According to ML-r2SCAN+rVV10, Os(0001) on BeO(10−10) (wurtzite structure) (remark: this method failed a lab check) has a contact angle θ of 140 degrees.